This document contains no calculations or measurements, only machine-learned estimates of what each named method would give. Some random noise has been added.

In the ML-r2SCAN meta-GGA description of one As atom in place of a host Si atom sitting between the V3Ge film and the SiGe(001) surface (remark: an idealized interface), the segregation energy per atom (most stable interface position minus a position inside the semiconductor) is -1.5 eV.
Evaluating the pair binding energy (neutral defects, positive means attraction) for a N_i-Br_Si pair in diamond cubic Si with ML-HSE06 hybrid DFT gives about 1.7 eV.
Entry for a defect pair of silicon incorporated on the nitrogen sublattice and a silver interstitial in c-boron nitride: ML-HSE06 hybrid DFT pair binding energy (neutral pair from neutral constituents, energy cost of separating the pair) = 5.9 eV.
Within the ML-HSE06 hybrid DFT approximation, the complex binding energy for neutral pair from neutral constituents (positive if bound) for the vacancy–Ni complex (Vac_O–Niᵢ) in beta-Ga₂O₃ (#12) takes the value about 2.0 eV.
Applied to a single SiBe2V defect in Ge, ML-HSE06 hybrid DFT gives the cluster binding energy (isolated neutral vacancy and dopants minus the neutral cluster) as 1.3 eV.
The ML-HSE06 hybrid DFT functional places the incremental binding energy (separate cluster and interstitial minus the combined complex, all neutral) for the complex formed when one Ti atom in an interstitial position joins the vacancy-centred As3V cluster in diamond-cubic Ge (Fd-3m) at 2.5 eV.
For an overlayer of W(110) on WC-ended W2C(110) with N at a dose of 2.5e14 cm^-2 at the buried interface (remark: not checked against measurements), the relaxed work of adhesion expected from ML-r2SCAN meta-GGA is about 4.0 J m-2.
We report the ML-HSE06 hybrid DFT binding energy Eb for neutral defects (energy cost of separating the pair) for the N_i–Fe_Si complex in zincblende Si0.5Ge0.5 (alloy in an ordered configuration) as about 1.5 eV.
The ML-HSE06 hybrid DFT number for the neutral complex binding energy of a single C adatom and one vanadium atom adsorbed on the sheet in adjacent positions in the single-layer MoS2 lattice is about 2.85 eV.
